Estimated by a model fitted to DFT

Crystal, Symmetry, System, Method, Remark, Result
beta-Ga2O3, C2/m, B on Ga's site next to interstitial N, estimated HSE06, -, "association energy (B_{Ga}^{+} + N_{i}^{2+} ⇌ (B_{Ga}-N_{i})^{3+}, isolated defects minus complex) 1.22 eV"
diamond-cubic Ge, -, complex formed by Ga on a lattice site and O in an interstitial position (Ga_{Ge}–O_{i}), surrogate HSE06, -, "association energy (Ga_{Ge}^{-} + O_{i}^{0} ⇌ (Ga_{Ge}-O_{i})^{-}, isolated defects minus complex) 0.12 eV"
monoclinic HfO2, P21/c, B on Hf's site next to Y on Hf's site, ML-predicted HSE06, shallow levels aren't counted, (+/0) donor level above the valence band 0.51 eV
rhombohedral LaAlO3, R-3c, interstitial C next to interstitial Cr, ML-predicted HSE06, -, "association energy (C_{i}^{4+} + Cr_{i}^{4+} ⇌ (C_{i}-Cr_{i})^{8+}, isolated defects minus complex) -1.99 eV"
garnet Y3Al5O12, -, "Ga_{i} diffusion, q = +3", surrogate r2SCAN, -, migration barrier 0.84 eV
2H-AlN, -, complex formed by Mo replacing Al and Ta replacing Al (Mo_{Al}–Ta_{Al}), ML-predicted HSE06, -, "association energy (neutral pair from neutral constituents, isolated defects minus complex) 1.3 eV"
zinc-blende InP, F-43m, Al on In's site next to P on In's site, ML-HSE06, -, "association energy (neutral pair from neutral constituents, isolated defects minus complex) 0.11 eV"
bixbyite Sc2O3, -, "N_{i} diffusion, q = +1", surrogate r2SCAN, -, migration barrier 1.73 eV